# Neural-network predictions

With ML-r2SCAN and HSE06, we obtain for La6Fe2Ge3SeS15 in P222 a high-frequency relative permittivity of 6.51.
With ML-r2SCAN+U and HSE06, we obtain for Zn3FeSbO7 in I4mm a high-frequency relative permittivity of 4.14.
With ML-r2SCAN, we obtain for C18H28N2O9 in C2 a high-frequency relative permittivity of 2.44.
With ML-r2SCAN+U and HSE06, we obtain for Sr2FePaO6 in P21/c a high-frequency relative permittivity of 4.28.